These notes report only estimates from a machine-learned model of what the named methods would give, not calculations or measurements. Some random noise has been added.

Surrogate r²SCAN puts the interface segregation energy for an interstitial vanadium atom placed at the CuAl (relaxed from COD 9017528)-on-SiGe (110) interface (remark: an idealized interface) at about -2.44 eV.
The entry for substitutional bismuth on the Si site at the interface of vanadium digermanide on silicon (111) (remark: an idealized interface) records the surrogate r²SCAN minimum segregation energy (interface minus semiconductor interior, at the most favourable site) as about -1.2 eV.
Q: What is the surrogate r²SCAN bulk-to-interface segregation energy for an extra ruthenium atom between lattice sites at the buried interface of zirconium carbide-covered silicon (111) (remark: an idealized interface)? A: about -2.2 eV.
We consider the Zr_i defect at the boundary between SiGe (001) and a film of niobium disilicide (remark: an idealized interface), for which the surrogate r²SCAN segregation energy (final minus initial energy as the dopant leaves the semiconductor interior for the best interface site) is -2.2 eV.
Evaluating the segregation energy (energy change on moving the dopant from inside the semiconductor to its most stable interface site) for the titanium monoantimonide/silicon (001) heterointerface hosting the antimony-on-Si substitution (remark: an idealized interface) with surrogate r²SCAN gives about -0.91 eV.
The value we adopt for the surrogate r²SCAN interface segregation energy of nitrogen at a site normally held by Si where NbPt₂ meets silicon (111) (remark: an idealized interface) is -2.5 eV.
The surrogate r²SCAN number for the interfacial segregation energy (energy at the preferred interface site, taking the semiconductor interior as zero) of hafnium disilicide on germanium (110) with interstitial copper at the interface (remark: an idealized interface) is -2.15 eV.
In the surrogate r²SCAN description of the chlorine interstitial at the interface that silicon (110) forms with Nb₃Pt (remark: an idealized interface), the minimum segregation energy (interface minus semiconductor interior, at the most favourable site) is -3.3 eV.
